Calculated results with some random noise added

Calculations on the Si_La-Sr_La complex in hexagonal La2O3 with approximate HSE06 yield a binding energy when E_F lies at the conduction band's bottom of -0.23 eV. With approximate HSE06, we obtain for Al substituting for C next to Sn on the C site in C (space group Fd-3m) a binding energy at E_F = the conduction band's bottom of -1.87 eV. With approximate HSE06, we obtain for a nearest-neighbor pair of an extra, interstitial hydrogen atom and an Ag_Si substitution in silicon (remark: at or just beyond a band edge in HSE06) a transition level for -1/-2 relative to the VBM of 1.69 eV. With approximate HSE06, we obtain for the Ge_Zr-Si_Zr complex in monoclinic ZrO2 a binding energy (positive if they attract) (Ge_Zr(0) + Si_Zr(+1) → Ge_Zr–Si_Zr(+1)) of 0.53 eV. Calculations on Sn(Si) diffusing via V(Si) [+1] in SiC (space group F-43m) (3C, unpaired electrons: 1) with approximate HSE06 yield a migration barrier (in all three dimensions) of 8.07 eV. Calculations on the C_O-Ge_Al complex in alpha-Al2O3 with approximate HSE06 (remark: C_O–Ge_Al(+7) can rearrange into a lower defect; C_O–Ge_Al(+7) is lower with its parts further apart; C_O–Ge_Al(+7) may not be converged; the host may rearrange around C_O–Ge_Al(+7); C_O(+6) may not be converged) yield a binding energy (positive if they attract) (C_O(+6) + Ge_Al(+1) → C_O–Ge_Al(+7)) of -3.17 eV. With approximate HSE06, we obtain for a complex of Te at a P site and a V_Ga vacancy in zinc-blende GaP (remark: v_Ga can rearrange into a lower defect) a binding energy (positive if they attract) (Te_P(+1) + v_Ga(-3) → Te_P–v_Ga(-2)) of 1.58 eV. With approximate HSE06, we obtain for the Al_Zr-La_Hf pair in HfZrO4 (space group Pc) (an ordered alloy) (remark: the host may rearrange around Al_Zr–La_Hf(0)) a neutral-state association energy of 1.13 eV.